Properties predicted by machine learning for real and hypothetical materials.

crystal, symmetry, system, theory, remark, result
Nb₇Te₈N₇O₂, P2₁/c, Cl_Te, ML-r²SCAN with HSE06 band edges, further charges may be stable, (+/0) level relative to the valence band maximum 0.51 eV
BaO(001)–CuAu(101) interface, -, -, ML-r²SCAN+rVV10 with HSE06 band edges, -, Schottky barrier Φ_n 1.97 eV
hafnium (Hf), P6₃/mmc, dilute Si impurity, ML-r2SCAN, -, E_sol relative to the pure solute element -0.59 eV
InAuBa₂O₄, P4/mmm, temperature: 300, ML-r2SCAN, -, "isotope-pure κ_ph at room temperature, averaged over directions (BTE, r2SCAN) 2.39 W/(m K)"
WHf₃N₆, Cmc2₁, (110) face, ML-r2SCAN, -, ionization energy 5.59 eV
GaPSeS3, P1, "P migration by the vacancy mechanism, charge: 3, path: the easiest", ML-HSE06 on a learned potential's paths, -, migration energy 1.31 eV
Ga₂AuNiBa, P4/nmm, (102) face, ML-r2SCAN, -, r2SCAN E_ad(NH₃) -0.75 eV
cubic dicalcium silicide, -, "Caᵢ, defect formation energy minimized over growth conditions", ML-r²SCAN with HSE06 band edges, further charges may be stable, defect formation enthalpy with the Fermi energy at midgap 0.60 eV
monolayer Sb2Te3 on Bi(01-12), -, -, ML-r²SCAN+rVV10 with HSE06 band edges, this method failed a lab check, Schottky barrier Φ_n -0.15 eV
ML antimonene supported on Nb₂CS₂, -, -, ML-r²SCAN+rVV10, -, rigid work of separation 0.30 J/m2
CdAc₄CaH₁₆, Fdd2, -, ML-r2SCAN, -, hole effective mass m_p* 0.92 m₀
La2Rh2O7, Ima2, -, ML-HSE06, -, estimated band gap 0.06 eV
Mo₃Ti/a-HfO₂ interface, -, -, ML-r2SCAN, a learned potential made the glass, unrelaxed work of adhesion 3.06 J/m2
Cs₂HfO₃, Cc, (010) face, ML-r²SCAN+rVV10, -, ionization energy 3.51 eV
Nb4N5 on ZnSe(110), -, -, ML-r2SCAN, -, specific interfacial energy 1.49 J/m2
TlVF3, P63mc, -, ML-r2SCAN, -, electronic dielectric constant 3.43
ScAu contact on Ge(110), -, -, ML-r2SCAN, -, specific interfacial energy 0.10 J/m2
NaSi3As3, Cmc21, -, ML-HSE06, -, estimated band gap 1.68 eV
film of ZnSe(110) on Te(101̄0), -, -, ML-r²SCAN+rVV10 with HSE06 band edges, -, valence-band edge of ZnSe above that of Te -1.15 eV
Y2ScTe, Amm2, -, ML-HSE06, -, estimated band gap 0.00 eV
AlLi₂BS₄, I4̄, (210) face, ML-r2SCAN, -, ionization energy 5.99 eV
CaSc2P2, P4/mbm, -, ML-r²SCAN+rVV10, -, plasma energy ħω_p 1.59 eV
Nb₆C₅ contact on ZnSe(110), -, -, ML-r2SCAN, -, specific interfacial energy 1.07 J/m2
amorphous FeLaB (atomic ratio Fe:La:B = 77:3:20), -, -, ML-r2SCAN, a learned potential made the glass, ΔE_form 0.05 eV/atom
amorphous Al₁₈.₁Si₇.₈Ge₇B₄.₁O₆₃, -, -, ML-r²SCAN with HSE06's shift, a learned potential made the glass; this method failed a lab check, estimated band gap energy by the Tauc method 5.21 eV
MnNiF8, P-421m, (201) surface, ML-r²SCAN+rVV10, -, E_surf 0.41 J/m2
BaZrO₃/NaSbO₃ heterostructure grown on K₀.₅Ag₀.₅NbO₃(001), -, -, an ML model of a dielectric-dependent hybrid+SOC, this method failed a lab check, valence-band edge of BaZrO₃ above that of NaSbO₃ 0.36 eV
Mg₄Zr₂Zn₂Ge₃Sb₃Pt₂, R3m, -, ML-r2SCAN, -, modulus of rigidity 43.9 GPa
"Ag₃Hf/a-ZrO₂ interface, interfacial oxygen 2 nm⁻²", -, -, ML-r2SCAN, a learned potential made the glass, unrelaxed work of adhesion 2.99 J/m2
Ni₂MnSr₂As₂O₂, I4/mmm, (107) face, ML-r2SCAN, -, E_surf 0.93 J/m2
Sn₆MgLa, P4/mmm, "interchange of one Mg atom and one Sn atom, charge: 0", ML-r2SCAN, -, formation energy of a close antisite pair 0.16 eV
Ga₃Pt₅, Cmmm, (151) face, an ML model of the study of adsorption in HSE06 (starting from r²SCAN's structures), -, CO adsorption energy (HSE06) -1.51 eV